# Output of a DFT surrogate for possibly hypothetical materials (not first-principles results)

TiMo17S36 (P-6m2); ML-HSE06+D3; predicted E_gap: 0.09 eV
AuLaOSe (P21, no. 4); ML-DD-r²SCANH with spin-orbit coupling; predicted E_gap: 2.66 eV
Li6N10Na4Si5 (C2/m, no. 12); ML-HSE06; predicted E_gap: 4.25 eV
Ag4AsBiGeScTe8 (I-42m, no. 121); ML-HSE06; predicted E_gap: 0.00 eV
Na7RbS8Si2 (Pmm2, no. 25); ML-HSE06; predicted E_gap: 3.92 eV
BeGd6I12 (R-3, no. 148); ML-HSE06; predicted E_gap: 0.69 eV
CaLaMnN4 (P21/m, no. 11); ML-HSE06; predicted E_gap: 2.12 eV
C15H7F3N2OS (P-1, no. 2); ML-HSE06; predicted E_gap: 2.83 eV
Al4Li3N13V3Y3 (I-4, no. 82); ML-HSE06; predicted E_gap: 3.09 eV
As6BaO24Sn4 (C2, no. 5); ML-HSE06; predicted E_gap: 4.44 eV
Cs2Zn3Cd12Pt3Se19 (C2); ML-HSE06; predicted E_gap: 1.18 eV
Mg2Y2HfSi3O13 (P-1); ML-HSE06; predicted E_gap: 6.64 eV
SrY3HfAl9WN16 (P1); ML-HSE06; predicted E_gap: 3.69 eV
AtK3O15TeW3 (P21/c, no. 14); ML-HSE06; predicted E_gap: 3.74 eV
BaBr8In2Pa (P2/m, no. 10); ML-HSE06; predicted E_gap: 2.86 eV
Ag6LaS12Sb4Y (P-1, no. 2); ML-HSE06; predicted E_gap: 1.99 eV